Surrogate-model predictions

cubic RuAl (110)/hexagonal Ho (101̄1) by ML-predicted r2SCAN+rVV10 => work of separation 3.5 J/m²
tetragonal FePt (001)/monoclinic Co₂Al₉ (001) by ML-predicted r2SCAN+rVV10 => work of separation 4.9 J/m²
R-3m LiRhO2(0001) on R-3m B6As(01-12) by ML-predicted r2SCAN+rVV10 => work of separation 2.1 J/m²
P63/mmc Nd(0001) on I4/mmm Ba2PbO4(001) by ML-predicted r2SCAN+rVV10 (remark: this method failed a lab check: work of separation) => work of separation 3.4 J/m²
cubic Co (100)/cubic LaPt₂ (111) by ML-predicted r2SCAN+rVV10 => work of separation 3.1 J/m²
monoclinic Ni₃Sn₄ (201̄)/cubic Nb (111) by ML-predicted r2SCAN+rVV10 => work of separation 3.5 J/m²
P63/mmc Ti3SiC2(0001) on I4/mmm XeF2(101) by ML-predicted r2SCAN+rVV10 (remark: this method failed a lab check: work of separation) => work of separation 6.5 J/m²
orthorhombic Ba₂ZnBi₂ (010)/monoclinic InTaO₄ (010) by ML-predicted r2SCAN+rVV10 => work of separation 1.4 J/m²
TaN (112̄0) [P6̄m2]/tetragonal Ti₃Ge (110) by ML-predicted r2SCAN+rVV10 => work of separation 4.1 J/m²
rhombohedral NiS (022̄1)/orthorhombic AlInN₂ (100) [wurtzite (11-20)] by ML-predicted r2SCAN+rVV10 (remark: this method failed a lab check: work of separation) => work of separation 1.3 J/m²
cubic Cr (110)/tetragonal TaMoN (001) by ML-predicted r2SCAN+rVV10 => work of separation 2.8 J/m²
trigonal HfTe₂ (0001)/tetragonal SrO₂ (001) by ML-predicted r2SCAN+rVV10 (remark: this method failed a lab check: work of separation) => work of separation 0.3 J/m²
tetragonal YSi₂ (001)/tetragonal Sn (110) by ML-predicted r2SCAN+rVV10 => work of separation 1.5 J/m²
cubic LiZnP (110)/orthorhombic YScO₃ (100) by ML-predicted r2SCAN+rVV10 => work of separation 1.4 J/m²
cubic CaF₂ (110)/cubic Sr₃BiN (110) by ML-predicted r2SCAN+rVV10 => work of separation 0.7 J/m²
tetragonal Mo₂B (001)/monoclinic Al₂O₃ (100) by ML-predicted r2SCAN+rVV10 (remark: this method failed a lab check: work of separation) => work of separation 1.5 J/m²
tetragonal CuGaSe₂ (101)/trigonal BeF₂ (101̄0) by ML-predicted r2SCAN+rVV10 => work of separation 0.4 J/m²
cubic LaMg₃ (110)/cubic MgSc₂S₄ (110) by ML-predicted r2SCAN+rVV10 (remark: this method failed a lab check: work of separation) => work of separation 1.3 J/m²
orthorhombic Ni₂Si (001)/hexagonal Ti₂GaN (0001) by ML-predicted r2SCAN+rVV10 => work of separation 4.8 J/m²
P6422 TaSi2(0001) on P63/mmc MoTe2(0001) by ML-predicted r2SCAN+rVV10 (remark: this method failed a lab check: work of separation) => work of separation 0.8 J/m²
cubic Li (110)/cubic LaCd (100) by ML-predicted r2SCAN+rVV10 => work of separation 1.4 J/m²
orthorhombic WP₂ (010)/orthorhombic CdP₂ (100) by ML-predicted r2SCAN+rVV10 (remark: this method failed a lab check: work of separation) => work of separation 1 J/m²
trigonal BaZnO₂ (101̄2)/orthorhombic SiSe₂ (010) by ML-predicted r2SCAN+rVV10 => work of separation 0.4 J/m²
cubic VRh₃ (100)/cubic NbFeSb (100) by ML-predicted r2SCAN+rVV10 (remark: this method failed a lab check: work of separation) => work of separation 4.3 J/m²
hexagonal WSe₂ (0001)/tetragonal Sr₄As₂O (001) by ML-predicted r2SCAN+rVV10 => work of separation 0.5 J/m²
orthorhombic HfSi (001)/cubic ScPt₃ (100) by ML-predicted r2SCAN+rVV10 => work of separation 4 J/m²
Pna21 MgGeN2(100) on Pmn21 Cu2CdSiSe4(110) by ML-predicted r2SCAN+rVV10 => work of separation 0.7 J/m²
orthorhombic RuB₂ (100)/orthorhombic ZrPtGe (001) by ML-predicted r2SCAN+rVV10 => work of separation 3.8 J/m²
Fm-3m Pd(100) on R-3m Sr2NI(10-14) by ML-predicted r2SCAN+rVV10 (remark: this method failed a lab check: work of separation) => work of separation 1.5 J/m²
cubic ThRh₃ (111)/cubic YPd₃ (111) by ML-predicted r2SCAN+rVV10 => work of separation 3.7 J/m²
trigonal BaMg₂P₂ (0001)/tetragonal NiF₂ (110) by ML-predicted r2SCAN+rVV10 => work of separation 0.8 J/m²
Fm-3m Ir(111) on Fm-3m ScS(100) by ML-predicted r2SCAN+rVV10 => work of separation 2.9 J/m²